Machine-learning estimates, not calculations

With surrogate r2SCAN+rVV10, we obtain for InGaSb2(100) [zincblende (110)] covered by FeAl6(100) (remark: this method failed a lab check: work of separation) a work of separation per unit area of 1.3 J m-2. Calculations on YOF(0001) covered by Rb2CaH4(001) with surrogate r2SCAN+rVV10 yield a work of separation per unit area of 0.2 J m-2. Calculations on Cr(100) covered by BaNb4O6(001) with surrogate r2SCAN+rVV10 yield a work of separation per unit area of 2.9 J m-2. Calculations on RuTe2(111) covered by Zr2InN(0001) with surrogate r2SCAN+rVV10 (remark: this method failed a lab check: work of separation) yield a work of separation per unit area of 3.4 J m-2. Calculations on Zr5Si3(0001) covered by Ti2GaC(0001) with surrogate r2SCAN+rVV10 yield a work of separation per unit area of 4.1 J m-2. With surrogate r2SCAN+rVV10, we obtain for P42/mnm ZnSb2O6(100) on I4/mmm Ca4Sb2O(001) a work of separation per unit area of 1.3 J m-2. With surrogate r2SCAN+rVV10, we obtain for P63/mmc Co(0001) on P6422 TaSi2(10-10) a work of separation per unit area of 4.1 J m-2. Calculations on CaZnF4(101) covered by CuAl2(101) with surrogate r2SCAN+rVV10 (remark: this method failed a lab check: work of separation) yield a work of separation per unit area of 1.4 J m-2. With surrogate r2SCAN+rVV10, we obtain for P63/mmc Dy(10-10) on I41/amd TiO2(112) (remark: this method failed a lab check: work of separation) a work of separation per unit area of 2.7 J m-2. Calculations on Rb2Se(110) covered by InP(100) with surrogate r2SCAN+rVV10 yield a work of separation per unit area of 0.7 J m-2. Calculations on AlGaAs2(100) [zincblende (110)] covered by Ca3SiO(001) with surrogate r2SCAN+rVV10 yield a work of separation per unit area of 1.3 J m-2. Calculations on F-43m ZnSe(110) on P-43m Cu3NbS4(110) with surrogate r2SCAN+rVV10 yield a work of separation per unit area of 0.7 J m-2.